Estimates for ideal, clean interfaces

estimated r2SCAN+rVV10 run on ε-Ni₃N(0001) on monoclinic Te₂O₅(100) (remark: this method failed a lab check: work of separation) finished: work of separation W_sep = 2.69 J/m2
estimated r2SCAN+rVV10 run on hexagonal HfB₂(101̄1) on hexagonal Ta₂AlC(0001) finished: work of separation W_sep = 4.82 J/m2
estimated r2SCAN+rVV10 run on hexagonal V₂AlC(0001) on trigonal MgBe₂N₂(0001) (remark: this method failed a lab check: work of separation) finished: work of separation W_sep = 3.92 J/m2
estimated r2SCAN+rVV10 run on Al(111) on MgAl2O4(001) (spinel structure) (remark: this method failed a lab check: a work of adhesion's change between two substrates) finished: work of separation W_sep = 0.48 J/m2
estimated r2SCAN+rVV10 run on cubic TmAu(110) on t-HfO₂(001) (remark: this method failed a lab check: work of separation) finished: work of separation W_sep = 1.82 J/m2
estimated r2SCAN+rVV10 run on Fm-3m Co(100) on Immm CsS(010) (remark: this method failed a lab check: work of separation) finished: work of separation W_sep = 1.14 J/m2
estimated r2SCAN+rVV10 run on C49 ZrSi₂(010) on cubic CsPbBr₃(100) (remark: this method failed a lab check: work of separation) finished: work of separation W_sep = 1.37 J/m2
estimated r2SCAN+rVV10 run on antiperovskite Ti₃AlC(110) on cubic HoTe(100) finished: work of separation W_sep = 2.28 J/m2
estimated r2SCAN+rVV10 run on face-centered cubic Pt(100) on B2 TbZn(110) finished: work of separation W_sep = 4.85 J/m2
estimated r2SCAN+rVV10 run on pyrite-type PdAs₂(100) on tetragonal Cs₂HgO₂(001) (remark: this method failed a lab check: work of separation) finished: work of separation W_sep = 0.35 J/m2
estimated r2SCAN+rVV10 run on trigonal La₂O₃(011̄1) on orthorhombic Ca₂Ge(001) finished: work of separation W_sep = 0.86 J/m2
estimated r2SCAN+rVV10 run on I4/mcm Hf2Si(211) on I4/mmm Pt2Si(101) finished: work of separation W_sep = 3.53 J/m2
estimated r2SCAN+rVV10 run on cubic Ni₃Ge(110) on cubic C(111) (remark: this method failed a lab check: work of separation) finished: work of separation W_sep = 4.86 J/m2
estimated r2SCAN+rVV10 run on orthorhombic perovskite YScO₃(001) on orthorhombic GdScO₃(001) finished: work of separation W_sep = 3.6 J/m2
estimated r2SCAN+rVV10 run on cubic Laves phase ZrW₂(100) on monoclinic Hf₂Te(001) finished: work of separation W_sep = 2.54 J/m2
estimated r2SCAN+rVV10 run on β-Co(110) on C49 ZrSi₂(021) finished: work of separation W_sep = 4.06 J/m2
estimated r2SCAN+rVV10 run on Sb(0001)/SrF₂(110) (fluorite type) interface (remark: this method failed a lab check: a work of adhesion's change between two substrates) finished: work of separation W_sep = 0.22 J/m2
estimated r2SCAN+rVV10 run on Ca(111) on AlN(10−10) (wurtzite structure) (remark: this method failed its lab check) finished: work of separation W_sep = 1.76 J/m2
estimated r2SCAN+rVV10 run on Fm-3m Pb(100) on R-3m KYS2(0001) (remark: this method failed a lab check: work of separation) finished: work of separation W_sep = 0.24 J/m2
estimated r2SCAN+rVV10 run on orthorhombic YSi(111) on cubic CeO₂(111) (remark: this method failed a lab check: work of separation) finished: work of separation W_sep = 2.01 J/m2
estimated r2SCAN+rVV10 run on cubic YH₂(111) on B32 LiGa(110) finished: work of separation W_sep = 1.26 J/m2
estimated r2SCAN+rVV10 run on orthorhombic Rb₂ZnCl₄(010) on monoclinic ScNbO₄(110) finished: work of separation W_sep = 0.5 J/m2
estimated r2SCAN+rVV10 run on Pbam Bi2Al4O9(010) on Pnma YScO3(001) finished: work of separation W_sep = 0.75 J/m2
estimated r2SCAN+rVV10 run on rhombohedral InSe(0001) on orthorhombic PbBr₂(001) finished: work of separation W_sep = 0.19 J/m2
estimated r2SCAN+rVV10 run on Fm-3m VH2(111) on P-3m1 CaI2(0001) (remark: this method failed a lab check: work of separation) finished: work of separation W_sep = 0.22 J/m2
estimated r2SCAN+rVV10 run on hexagonal close-packed Lu(0001) on trigonal CaMg₂N₂(101̄1) (remark: this method failed a lab check: work of separation) finished: work of separation W_sep = 1.5 J/m2
estimated r2SCAN+rVV10 run on pyrochlore Bi₂Ir₂O₇(111) on cubic Sr₃SnO(100) finished: work of separation W_sep = 2.88 J/m2
estimated r2SCAN+rVV10 run on orthorhombic Y₄C₅(010) on hexagonal Ru₇B₃(0001) finished: work of separation W_sep = 4.74 J/m2
estimated r2SCAN+rVV10 run on P-4m2 AlInP2(100) [zincblende (110)] on P4/nmm CaHBr(001) finished: work of separation W_sep = 0.25 J/m2
estimated r2SCAN+rVV10 run on tetragonal CuAl₂(110) on cubic HfRu(110) finished: work of separation W_sep = 3.36 J/m2
estimated r2SCAN+rVV10 run on tetragonal V₈N(110) on tetragonal CdSnAs₂(110) (remark: this method failed a lab check: work of separation) finished: work of separation W_sep = 2.74 J/m2
estimated r2SCAN+rVV10 run on P63/mmc Mg(10-10) on Cmcm CaSO4(001) (remark: this method failed a lab check: work of separation) finished: work of separation W_sep = 0.41 J/m2